Within ML-HSE06, the point defect C_As in Mg2SrAs2 (P-3m1, No. 164) (remark: further charges may be stable) is found to have a charge-state transition level (0/−) referenced to the VBM of 0.46 eV. Within ML-HSE06, the point defect V_Si in ZrSiO4 (I4_1/a, No. 88) (remark: further charges may be stable) is found to have a charge-state transition level (0/−) referenced to the VBM of 2.01 eV.